crystal & symmetry & case & method & remark & result \\
\hline
(20-3) Al5 Ba1 Ge2 Ni7 surface & C2, no. 5 & - & ML-r²SCAN & - & surface energy 1.25 J/m² \\
a-Ga$_{0.7}$Ti$_{0.3}$O$_{1.65}$/Ge & - & - & ML-r²SCAN with hybrid band edges & a learned potential made the glass; this method failed a lab check & electron barrier 1.30 eV \\
(110) Al2 Mo1 O6 surface & P4$_2$/mnm, no. 136 & from the bulk band edges & ML-HSE & - & ionization potential 8.49 eV \\
Ba4MgW5O10F20 & P1 & - & ML-r²SCAN & - & bulk modulus 39.1 GPa \\
amorphous Ga$_{39}$P$_{28}$Cr$_{19}$Zr$_{14}$ & - & - & ML-r²SCAN & a learned potential made the glass & density 5.73 g/cm³ \\
KTaO$_3$/Sr$_{0.5}$Pb$_{0.5}$SnO$_3$ heterojunction, pseudomorphic on BiSc$_{0.75}$In$_{0.25}$O$_3$(001) & - & - & an ML model of a dielectric-dependent hybrid + SOC & this method failed a lab check & hole barrier from the first layer into the second -0.51 eV \\
Mg1 O15 V6 & P-1, no. 2 & - & ML-r²SCAN+U & - & energy of formation -2.42 eV per atom \\
amorphous Si$_{0.65}$Al$_{0.22}$Ge$_{0.13}$O$_{1.672}$N$_{0.145}$ & - & - & ML-r²SCAN+rVV10 & a learned potential made the glass & Young's modulus 81 GPa \\
Mg in Cu at 600 K & - & - & ML-r²SCAN & - & free energy of segregation to grain boundaries -0.46 eV \\
Ca1 O6 Ru2 & P-31m, no. 162 & at T = 300 K & ML-r²SCAN & - & isotopically pure lattice thermal conductivity 8.9 W/(m K) \\
Hg1 Te3 Zn2 & Cc, no. 9 & - & ML-r²SCAN & - & mean electron mass 0.079 electron masses \\
N-terminated Ta$_2$N(11−21) with a Rh(001) overlayer & - & - & ML-r²SCAN+rVV10 & this method failed a lab check & work of separation 3.79 J/m² \\
4H-SiC(0001)–Mg$_2$Cu interface & - & - & ML-r²SCAN with HSE06 band edges & this method failed a lab check & electron barrier 1.31 eV \\
Pm-3n W(100)/Fm-3m MgO(100) interface & - & - & ML-r²SCAN+rVV10 & this method failed a lab check & work of separation 1.44 J/m² \\
amorphous As$_{16}$Ge$_{12}$Si$_{14}$Te$_{58}$ & - & - & ML-r²SCAN+rVV10 & a learned potential made the glass & density 4.91 g/cm³ \\
amorphous SiO2/HfO2 with an oxide layer of 75% Sr and 25% Ti & - & - & ML-r²SCAN & a learned potential made the glass; this method failed a lab check; the HfO2 is largely crystalline & threshold shift -0.921 V \\
Al1 Ba1 La2 N1 O4 & I4/mcm, no. 140 & - & ML-r²SCAN+rVV10 & - & estimated band gap 2.16 eV \\
(01-13) Ba3 O9 Ru1 V2 surface & P-3m1, no. 164 & - & ML-r²SCAN & - & surface energy 0.98 J/m² \\
(111) C1 Ti2 surface & Pbcn, no. 60 & - & ML-r²SCAN & - & surface energy 2.60 J/m² \\
P-62m TaN(10-11)/Pcca BiGaO$_3$(001) & - & - & ML-r²SCAN+rVV10 with HSE06 band edges & this method failed a lab check & electron barrier 0.51 eV \\
Mo3 S31 W13 & R3m, no. 160 & - & ML-HSE & - & electronic permittivity 10.7 \\
(110) Ni2 O8 Y3 surface & C2/m, no. 12 & from the bulk band edges & ML-HSE & - & ionization potential 5.53 eV \\
(11-1) O8 S2 Si1 surface & C2/c, no. 15 & from the bulk band edges & ML-HSE & - & ionization potential 10.84 eV \\
amorphous Ta44As17Te36Se3 & - & - & ML-r²SCAN+rVV10 & a learned potential made the glass & formation energy -0.25 eV/atom \\
(010) As3 O13 Si1 Sr1 V1 surface & P2/c, no. 13 & from the bulk band edges & ML-r²SCAN+rVV10 & - & ionization potential 8.62 eV \\
ZrC(110) with an Au(001) overlayer & - & - & ML-r²SCAN+rVV10 & this method failed a lab check & work of separation 3.02 J/m² \\
Bi16 Gd15 In1 O48 & R3, no. 146 & - & ML-r²SCAN & - & estimated band gap 3.20 eV \\
Fm-3m Cu(111)/Fd-3m Ge(100) interface, coincidence cell 2 & - & - & ML-r²SCAN+rVV10 & this method failed a lab check & work of separation 2.20 J/m² \\
Al5 Co2 Rh4 Zr5 & R-3m, no. 166 & - & ML-r²SCAN & - & shear modulus 75 GPa \\
In6S7 & P21/m & Br on S's site, in the growth that favours it most & ML-r²SCAN with HSE06 band edges & further charges may be stable & formation energy with Fermi level in mid gap 0.33 eV \\
amorphous Hf61Sr30Ti9 oxide & - & - & ML-r²SCAN+rVV10 & a learned potential made the glass & Young's modulus 103 GPa \\
Pt2 Zn1 & I4/mmm, no. 139 & Pt_Zn–Zn_Pt double antisite, charge: 0 & ML-r²SCAN & - & energy to exchange two nearby atoms 1.12 eV \\